Estimated by a model fitted to DFT

HoTl(100) [Pm-3m]/AlNbO<sub>4</sub>(20-1) [C2/m] interface; estimated r2SCAN+rVV10 (remark: this method failed a lab check: work of separation); work of separation (WoS) 2.26 J m-2
BaAg<sub>2</sub>(011) [Imma]/Ar(111) [Fm-3m] interface; estimated r2SCAN+rVV10 (remark: this method failed a lab check: work of separation); work of separation (WoS) 0.15 J m-2
Ir(110) [Fm-3m]/Co<sub>2</sub>MnSi(211) [Fm-3m] interface; estimated r2SCAN+rVV10; work of separation (WoS) 5.57 J m-2
Ti<sub>2</sub>O<sub>3</sub>(0001) [R-3c]/Pb(110) [Fm-3m] interface; estimated r2SCAN+rVV10; work of separation (WoS) 1.36 J m-2
CuTe(001) [Pmmn]/ZrCl<sub>2</sub>(0001) [R3m] interface; estimated r2SCAN+rVV10 (remark: this method failed a lab check: work of separation); work of separation (WoS) 0.24 J m-2
I41/amd ThSiO4(100) on Fm-3m PbF2(111); estimated r2SCAN+rVV10; work of separation (WoS) 1.13 J m-2
Fm-3m HfN(100) on P4/mmm MnIr(112); estimated r2SCAN+rVV10; work of separation (WoS) 3.08 J m-2
V<sub>6</sub>Si<sub>5</sub>(011) [Ibam]/MgB<sub>2</sub>(10-10) [P6/mmm] interface; estimated r2SCAN+rVV10; work of separation (WoS) 4.54 J m-2
RbErS<sub>2</sub>(10-14) [R-3m]/CuBSe<sub>2</sub>(110) [I-42d] interface; estimated r2SCAN+rVV10; work of separation (WoS) 0.42 J m-2
C2/m Nb2Se(100) on P63/m Nb3S4(10-10); estimated r2SCAN+rVV10; work of separation (WoS) 2.17 J m-2
NbAu<sub>2</sub>(10-11) [P6/mmm]/RbSmS<sub>2</sub>(0001) [R-3m] interface; estimated r2SCAN+rVV10 (remark: this method failed a lab check: work of separation); work of separation (WoS) 0.45 J m-2
MgGeN<sub>2</sub>(100) [Pna2<sub>1</sub>]/MgI<sub>2</sub>(01-11) [P-3m1] interface; estimated r2SCAN+rVV10; work of separation (WoS) 0.74 J m-2
La(100) [Fm-3m]/TiRe(100) [Pm-3m] interface; estimated r2SCAN+rVV10; work of separation (WoS) 3.68 J m-2
Ge<sub>2</sub>Sb<sub>2</sub>Te<sub>5</sub>(0001) [P-3m1]/SrO<sub>2</sub>(001) [I4/mmm] interface; estimated r2SCAN+rVV10; work of separation (WoS) 0.28 J m-2
ZrAl<sub>3</sub>(101) [I4/mmm]/VH<sub>2</sub>(111) [Fm-3m] interface; estimated r2SCAN+rVV10; work of separation (WoS) 2.26 J m-2
Au(111) [Fm-3m]/LaMg<sub>3</sub>(110) [Fm-3m] interface; estimated r2SCAN+rVV10; work of separation (WoS) 2.76 J m-2
YGa<sub>2</sub>(0001) [P6/mmm]/CaAg(010) [Cmcm] interface; estimated r2SCAN+rVV10; work of separation (WoS) 1.92 J m-2
Zr<sub>3</sub>Te(110) [I-4]/W(110) [Pm-3n] interface; estimated r2SCAN+rVV10; work of separation (WoS) 5.05 J m-2
PtTe(0001) [R-3m]/PrH<sub>2</sub>(110) [Fm-3m] interface; estimated r2SCAN+rVV10; work of separation (WoS) 1.18 J m-2
PaN(100) [Fm-3m]/SnF<sub>3</sub>(110) [Fm-3m] interface; estimated r2SCAN+rVV10 (remark: this method failed a lab check: work of separation); work of separation (WoS) 2.61 J m-2
K<sub>2</sub>PtS<sub>2</sub>(001) [Immm]/BaSrTi<sub>2</sub>O<sub>6</sub>(100) [I4mm] [perovskite (110)] interface; estimated r2SCAN+rVV10; work of separation (WoS) 0.37 J m-2
MgPd(100) [Pm-3m]/HfN(100) [Fm-3m] interface; estimated r2SCAN+rVV10; work of separation (WoS) 3.3 J m-2
CaO<sub>2</sub>(001) [I4/mmm]/ScAlN<sub>2</sub>(010) [Pmc2<sub>1</sub>] [wurtzite (10-10)] interface; estimated r2SCAN+rVV10; work of separation (WoS) 2.54 J m-2
P-3m1 SrMg2As2(0001) on F-43m AlP(111)B; estimated r2SCAN+rVV10; work of separation (WoS) 0.69 J m-2
RbDyO<sub>2</sub>(0001) [R-3m]/TaVO<sub>5</sub>(010) [Pnma] interface; estimated r2SCAN+rVV10; work of separation (WoS) 0.63 J m-2
Pm-3n Nb3Sn(110) on Fm-3m PrH2(110); estimated r2SCAN+rVV10; work of separation (WoS) 2.45 J m-2
Immm V3B4(001) on P4/mbm Nb3B2(100); estimated r2SCAN+rVV10; work of separation (WoS) 5.32 J m-2
Ca<sub>4</sub>Sb<sub>2</sub>O(001) [I4/mmm]/CsPbF<sub>3</sub>(100) [Pm-3m] interface; estimated r2SCAN+rVV10; work of separation (WoS) 0.85 J m-2
Nb<sub>3</sub>Si<sub>2</sub>(100) [P4/mbm]/Al<sub>2</sub>TiO<sub>5</sub>(011) [Cmcm] interface; estimated r2SCAN+rVV10 (remark: this method failed a lab check: work of separation); work of separation (WoS) 1.71 J m-2
ZnGeAs<sub>2</sub>(100) [I-42d]/LaSF(001) [P4/nmm] interface; estimated r2SCAN+rVV10; work of separation (WoS) 0.87 J m-2
ZrRh<sub>3</sub>(111) [Pm-3m]/Ca<sub>2</sub>Sn(001) [Pnma] interface; estimated r2SCAN+rVV10 (remark: this method failed a lab check: work of separation); work of separation (WoS) 2.38 J m-2
ScB<sub>12</sub>(100) [Fm-3m]/TaN(10-10) [P-62m] interface; estimated r2SCAN+rVV10; work of separation (WoS) 4.21 J m-2